Surrogate-model predictions

We ran ML-estimated HSE06 on C on the Hf sublattice and an extra Li atom between lattice sites on neighbouring sites in monoclinic HfO2 (P21/c) (remark: shallow levels aren't counted) and found that its transition level for +3/+2 relative to the VBM is 0.17 eV.

We ran surrogate HSE06 on the first-neighbour pair formed by the Ta_Zr substitutional defect and W substituting for Zr in monoclinic ZrO2 (P21/c) and found that its binding energy when E_F lies at the host's own trapped hole's level is -0.18 eV.